Values estimated by a neural network for known or invented materials:

ML-DFT-r2SCAN predicts that the (10-17) surface of rhombohedral NaAu2Zn (space group R-3m) has an E_vac − E_F of 3.39 eV. ML-r²SCAN+rVV10 gives orthorhombic C5F9Cr2O8Y (space group C222_1) a predicted energy gap of 2.41 eV. an ML model of the study of a defect (r²SCAN+rVV10, against HSE06's band edges) predicts that interstitial palladium in monoclinic LiHgZn3InS6 (space group Pm) (remark: further charges may be stable) has a defect formation energy E_f (E_F at midgap, most favorable chemical potentials) of 1.66 eV. ML-r²SCAN+rVV10 with HSE06 band edges predicts that RbCaF3(100) grown on ThS2(001), lattice match 2 has a valence band offset of RbCaF3 with respect to ThS2 of -4.86 eV. ML-DFT-HSE06 gives orthorhombic La2SiN3 (space group Cmce) a predicted energy gap of 0.00 eV. ML-r²SCAN+rVV10 predicts that the interface between Au(001) and N-terminated antiperovskite-type Ti3AlN(001) (remark: this method failed a lab check) has an interface separation energy of 2.83 J m⁻². ML-r²SCAN+rVV10 predicts that P6H27Pb2C9Br17 (space group P1) has an electron effective mass m* of 0.85 m0. ML-r²SCAN with HSE06's shift gives a-Ga27Si27S46 (remark: a learned potential made the glass; this method failed a lab check) a predicted Tauc gap of 1.57 eV.